crystal & space group & functional & mean electron mass [electron masses] \\
\hline
LiSmO2 & C2/c & ML-DFT (r2SCAN) & 0.9 \\
Cs3RhF6 & No. 12 & ML-DFT (r2SCAN) & 5 \\
Rb2VSe3 & C2/m & ML-DFT (r2SCAN) & 4 \\
N12H12BrP & C2/m & ML-r²SCAN+rVV10 & 2.1 \\
Ca2Mg6SnP6 & No. 148 & ML-r²SCAN, without spin-orbit coupling, over all directions & 0.5 \\
FrHgAlF6 & No. 149 & ML-DFT (r2SCAN) & 0.8 \\
ordered K0.2Na0.8H & No. 150 & ML-DFT (r2SCAN) & 0.6 \\
Tl2NpBr2I4 & No. 25 & ML-r²SCAN+rVV10 & 12 \\
C16H16N4O4 & No. 2 & ML-r²SCAN+rVV10 & 4 \\
Cs4Ba3Si3S11 & No. 147 & ML-r²SCAN+rVV10 & 1.3 \\
Tl2CuVSe4 & No. 5 & ML-r²SCAN+rVV10 & 1.8 \\
FrGaSb2S7 & No. 5 & ML-r²SCAN+rVV10 & 0.8 \\
CaIn2S4 & No. 164 & ML-HSE06 with spin-orbit coupling where it matters & 0.23 \\
Zr2CuO3(PO4) & No. 1 & ML-r²SCAN+U & 2.0 \\
ZnCl2·4H2O & No. 14 & ML-r²SCAN+rVV10 & 0.5 \\
Ti19SeN18O13 & P21/c & ML-r²SCAN+rVV10 & 1.3 \\